At the ML-r²SCAN level, monoclinic TbKTe2 [P2_1/c] shows a static dielectric constant of 12.2.

According to ML-HSE06, rhombohedral BeGeN2 [R3m] has a static dielectric constant of 9.5.

According to ML-r²SCAN and r²SCAN+rVV10, CsScTe2 [P-3m1] has a static dielectric constant of 13.9.

According to ML-r²SCAN and r²SCAN+rVV10, MgGaSbSe [R3m] has a static dielectric constant of 10.8.

At the ML-r²SCAN level, hexagonal NaBaAlWO6 [P6_3mc] shows a static dielectric constant of 19.2.

At the ML-r²SCAN+U+rVV10 and HSE06 level, monoclinic CaBr2 [C2/m] shows a static dielectric constant of 5.64.

According to ML-r²SCAN, monoclinic CaMg2Al2N4 [Cm] has a static dielectric constant of 14.0.

According to ML-r²SCAN and HSE06, Mn2CeSe4 [C2/m] has a static dielectric constant of 20.2.

According to ML-r²SCAN and r²SCAN+rVV10, triclinic C8H4B2S6 [P-1] has a static dielectric constant of 4.20.

At the ML-r²SCAN and r²SCAN+rVV10 level, tetragonal Cs2NaTbF6 [I4mm] shows a static dielectric constant of 7.5.

According to ML-r²SCAN+U and HSE06, monoclinic Ti25WO53 [C2] has a static dielectric constant of 63.1.

At the ML-r²SCANh level, monoclinic Li3AgSn2O6 [C2/m] shows a static dielectric constant of 16.9.

At the ML-r²SCANh level, gamma-Sr3WO6 shows a static dielectric constant of 17.2.

According to ML-r²SCAN, Sr3GeO4 [P21/m] has a static dielectric constant of 14.2.

At the ML-r²SCAN level, SrSn(SO4)2 [C2/c] shows a static dielectric constant of 17.7.

At the ML-r²SCAN level, AgScCr2O8·2H2O [P-1] shows a static dielectric constant of 10.7.

At the ML-r²SCAN level, monoclinic Bi4Zr3O12 [Cc] shows a static dielectric constant of 59.6.

At the ML-r²SCANh level, orthorhombic BiFeO3 [Pna2_1] shows a static dielectric constant of 42.2.

At the ML-r²SCAN level, trigonal K3AlSb2Te2Se4 [P-3m1] shows a static dielectric constant of 41.8.

According to ML-HSE06, tetragonal Nd2O2Te [I4/mmm] has a static dielectric constant of 20.4.

According to ML-r²SCAN, with HSE06's ε∞, orthorhombic BaTi2O4 [Pmmn] has a static dielectric constant of 14.7.

At the ML-r²SCAN level, La3AgO6 [P2/m] shows a static dielectric constant of 18.5.

At the ML-r²SCAN level, tetragonal ordered AlAs0.5P0.5 [P-4m2] shows a static dielectric constant of 9.9.

According to ML-HSE06, rhombohedral KBO2 [R-3m] has a static dielectric constant of 5.68.